Approximate values from a learned model for materials that may not exist

ML-r²SCAN+rVV10 gives C6H2Br2N2O [P212121] a hole effective mass of 5.3 m₀.
ML-DFT-r2SCAN predicts that BaIrSbO6 [P312] has a hole effective mass of 4.1 m₀.
ML-r²SCAN+rVV10 gives C18H14Ta2Se4Zn [C2] a hole effective mass of 5.6 m₀.
ML-DFT-r2SCAN gives SrCaF4 [R-3m] a hole effective mass of 4.3 m₀.
ML-DFT-r2SCAN gives Ni3SbF12 [P-1] a hole effective mass of 15.0 m₀.
ML-DFT-r2SCAN predicts that NaGaGeO4 [P31c] has a hole effective mass of 6.0 m₀.
ML-r²SCAN+rVV10 gives RbCdICl2 [P21/m] a hole effective mass of 2.56 m₀.
ML-DFT-r2SCAN gives La2Bi2Mo3O15 [C2] a hole effective mass of 3.6 m₀.